Surrogate-model predictions

At the ML-predicted r2SCAN+rVV10 level, a Rh$_{2}$O$_{3}$(001) (Pbcn)/LiCl(100) (Fm$\bar{3}$m) stack shows a work of separation W$_{sep}$ of 0.8 J/m^2.
At the ML-predicted r2SCAN+rVV10 level, a Bi(0001) (R$\bar{3}$m)/V(110) (Im$\bar{3}$m) stack shows a work of separation W$_{sep}$ of 1.54 J/m^2.
At the ML-predicted r2SCAN+rVV10 level, a Hf$_{5}$Te$_{4}$(100) (I4/m)/Cr$_{3}$C$_{2}$(001) (Pnma) stack shows a work of separation W$_{sep}$ of 1.94 J/m^2.
According to ML-predicted r2SCAN+rVV10, a VN(100) (Fm$\bar{3}$m)/CrSb(0001) (P6$_{3}$/mmc) stack has a work of separation W$_{sep}$ of 2.2 J/m^2.
According to ML-predicted r2SCAN+rVV10, a ZnO(0001)B (P6$_{3}$mc)/K$_{3}$P(10$\bar{1}$0) (P6$_{3}$/mmc) stack has a work of separation W$_{sep}$ of 1.51 J/m^2.
At the ML-predicted r2SCAN+rVV10 level, R-3m RbLaO2(0001) on F-43m ErAuSn(110) shows a work of separation W$_{sep}$ of 0.42 J/m^2.
At the ML-predicted r2SCAN+rVV10 level, a HfB$_{2}$(10$\bar{1}$1) (P6/mmm)/PbF$_{4}$(001) (I4/mmm) stack (remark: this method failed a lab check: work of separation) shows a work of separation W$_{sep}$ of 4.09 J/m^2.
According to ML-predicted r2SCAN+rVV10, a Ti$_{5}$Te$_{4}$(110) (I4/m)/Xe(110) (Fm$\bar{3}$m) stack (remark: this method failed a lab check: work of separation) has a work of separation W$_{sep}$ of 0.16 J/m^2.
According to ML-predicted r2SCAN+rVV10, a NiB(010) (Cmcm)/InGaO$_{3}$(0001) (P6$_{3}$/mmc) stack (remark: this method failed a lab check: work of separation) has a work of separation W$_{sep}$ of 0.89 J/m^2.
According to ML-predicted r2SCAN+rVV10, a Mg(10$\bar{1}$0) (P6$_{3}$/mmc)/Y$_{2}$C(0001) (R$\bar{3}$m) stack has a work of separation W$_{sep}$ of 1.73 J/m^2.
At the ML-predicted r2SCAN+rVV10 level, Pnma ZrPtGe(001) on Cmcm AgCuS(100) (remark: this method failed a lab check: work of separation) shows a work of separation W$_{sep}$ of 2 J/m^2.
At the ML-predicted r2SCAN+rVV10 level, a Tc(0001) (P6$_{3}$/mmc)/PtS(101) (P4$_{2}$/mmc) stack (remark: this method failed a lab check: work of separation) shows a work of separation W$_{sep}$ of 2.87 J/m^2.
At the ML-predicted r2SCAN+rVV10 level, a Nb$_{3}$Si$_{2}$(100) (P4/mbm)/TiTc(100) (Pm$\bar{3}$m) stack shows a work of separation W$_{sep}$ of 5.56 J/m^2.
According to ML-predicted r2SCAN+rVV10, P4/nmm CuMnAs(100) on Pm-3m TbHg(110) has a work of separation W$_{sep}$ of 2.28 J/m^2.
At the ML-predicted r2SCAN+rVV10 level, AgMg(110) on Al-ended Ta2AlC(0001) (211 MAX structure) (remark: this method has passed no lab check, and failed one on pairs that react) shows a work of separation W$_{sep}$ of 2.4 J/m^2.
According to ML-predicted r2SCAN+rVV10, an Au(110) (Fm$\bar{3}$m)/Ba$_{2}$In$_{2}$O$_{5}$(100) (Ima2) stack (remark: this method failed a lab check: work of separation) has a work of separation W$_{sep}$ of 1.66 J/m^2.